Machine-learning estimates, not calculations

Q: What does ML-r2SCAN+rVV10 give for a hexagonal MgB2(0001)/monoclinic In2Ge2O7(110) junction (remark: this method failed a lab check: work of separation)?
A: The work of separation per unit area is 2.57 J m-2.

Task: estimate the ML-r2SCAN+rVV10 result for an orthorhombic TiB(001)/orthorhombic RuB2(100) junction.
Answer: work of separation per unit area 4.41 J m-2

Task: estimate the ML-r2SCAN+rVV10 result for a hexagonal ZnO(0001)A/orthorhombic BaPdS2(110) junction.
Answer: work of separation per unit area 1.17 J m-2

Task: estimate the ML-r2SCAN+rVV10 result for Pnma TiSi(210) on P-3m1 Er2O2Se(0001) (remark: this method failed a lab check: work of separation).
Answer: work of separation per unit area 1.19 J m-2